NiAl(110) on NiGe(011) (MnP type) by ML-r²SCAN+rVV10 (remark: this method failed a lab check) -> work of separation (WoS) 2.4 J m⁻²
Sr(001) on SrF₂(110) (fluorite type) by ML-r²SCAN+rVV10 (remark: this method failed a lab check) -> work of separation (WoS) 0.6 J m⁻²
Bi(0001) on Na₂O(111) (antifluorite type) by ML-r²SCAN+rVV10 (remark: this method failed a lab check) -> work of separation (WoS) 0.3 J m⁻²
Ni(001) on AlN(11−20) (wurtzite structure) by ML-r²SCAN+rVV10 (remark: this method failed a lab check) -> work of separation (WoS) 2.5 J m⁻²
Li(110) on LiTaO₃(101̄0) (lithium niobate type) by ML-r²SCAN+rVV10 (remark: this method failed a lab check) -> work of separation (WoS) 1.4 J m⁻²
Fe(110) on Li2SiO3(100) (lithium metasilicate structure) by ML-r²SCAN+rVV10 (remark: this method failed a lab check) -> work of separation (WoS) 0.7 J m⁻²
Sn(100) on ZrO₂(001) (baddeleyite structure) by ML-r²SCAN+rVV10 (remark: this method failed a lab check) -> work of separation (WoS) 0.6 J m⁻²
Ni(001) on B2O3(01−11) (trigonal boria structure) by ML-r²SCAN+rVV10 (remark: this method failed a lab check) -> work of separation (WoS) 0.6 J m⁻²
Ca(111) on MgCO3(10−14) (calcite structure) by ML-r²SCAN+rVV10 (remark: this method failed a lab check) -> work of separation (WoS) 0.8 J m⁻²
Pb(001) on WB(110) (α-MoB type) by ML-r²SCAN+rVV10 (remark: this method failed a lab check) -> work of separation (WoS) 1.4 J m⁻²
Ir(111) on Mo₅Si₃(101) (W5Si3 type) by ML-r²SCAN+rVV10 (remark: this method failed a lab check) -> work of separation (WoS) 4.9 J m⁻²
Ta(110) on ZnO(112̄0) (wurtzite type) by ML-r²SCAN+rVV10 (remark: this method failed a lab check) -> work of separation (WoS) 2.8 J m⁻²
Re(0001) on La₂O₃(0001) (A-type sesquioxide type) by ML-r²SCAN+rVV10 (remark: this method failed a lab check) -> work of separation (WoS) 1.3 J m⁻²
Sb(0001) on Li₃PO₄(110) (lithiophosphate type) by ML-r²SCAN+rVV10 (remark: this method failed a lab check) -> work of separation (WoS) 0.2 J m⁻²
Cu(111) on Al-ended AlB2(10−14) (aluminium diboride structure) by ML-r²SCAN+rVV10 (remark: this method failed a lab check) -> work of separation (WoS) 2.8 J m⁻²
Pt(001) on B-terminated Ta₂B(001) (CuAl2 type) by ML-r²SCAN+rVV10 (remark: this method failed a lab check) -> work of separation (WoS) 5.4 J m⁻²
Pb(111) on SrHfO₃(001) (orthorhombic perovskite type) by ML-r²SCAN+rVV10 (remark: this method failed a lab check) -> work of separation (WoS) 0.6 J m⁻²
CuAu(101) on CaO(001) (rock salt type) by ML-r²SCAN+rVV10 (remark: this method failed a lab check) -> work of separation (WoS) 0.9 J m⁻²
Au(111) on YSi(010) (CrB type) by ML-r²SCAN+rVV10 (remark: this method failed a lab check) -> work of separation (WoS) 2.5 J m⁻²
Na(110) on MoO₂(010) (tugarinovite type) by ML-r²SCAN+rVV10 (remark: this method failed a lab check) -> work of separation (WoS) 1.5 J m⁻²
TiN(001) on BaWO4(001) (scheelite structure) by ML-r²SCAN+rVV10 (remark: this method failed a lab check) -> work of separation (WoS) 0.7 J m⁻²
Nb(110) on TaN(10−10) (tungsten carbide structure) by ML-r²SCAN+rVV10 (remark: this method failed a lab check) -> work of separation (WoS) 3.8 J m⁻²
Re(0001) on O-terminated PdCoO₂(0001) (delafossite type) by ML-r²SCAN+rVV10 (remark: this method failed a lab check) -> work of separation (WoS) 3.9 J m⁻²
Ni(001) on Ti-ended Ti2SnC(0001) (211 MAX structure) by ML-r²SCAN+rVV10 (remark: this method failed a lab check) -> work of separation (WoS) 5.4 J m⁻²
Sn(100) on Ta₃N₅(110) (pseudobrookite type) by ML-r²SCAN+rVV10 (remark: this method failed a lab check) -> work of separation (WoS) 0.8 J m⁻²
Ag(001) on CaTiO3(100) (orthorhombic perovskite structure) by ML-r²SCAN+rVV10 (remark: this method failed a lab check) -> work of separation (WoS) 0.8 J m⁻²
Ru(0001) on Ta-terminated Ta₂B(001) (CuAl2 type) by ML-r²SCAN+rVV10 (remark: this method failed a lab check) -> work of separation (WoS) 5.9 J m⁻²
TiN(001) on ZnWO₄(010) (wolframite type) by ML-r²SCAN+rVV10 (remark: this method failed a lab check) -> work of separation (WoS) 1.1 J m⁻²
Cr(110) on ZnTiO₃(101̄4) (ilmenite type) by ML-r²SCAN+rVV10 (remark: this method failed a lab check) -> work of separation (WoS) 2.2 J m⁻²
Ni(001) on CaWO4(112) (scheelite structure) by ML-r²SCAN+rVV10 (remark: this method failed a lab check) -> work of separation (WoS) 1.0 J m⁻²
Ag(111) on Al2SiO5(101) (andalusite structure) by ML-r²SCAN+rVV10 (remark: this method failed a lab check) -> work of separation (WoS) 0.6 J m⁻²
CuAu(101) on Ta2C(01−12) (anti-CdI2 structure) by ML-r²SCAN+rVV10 (remark: this method failed a lab check) -> work of separation (WoS) 3.4 J m⁻²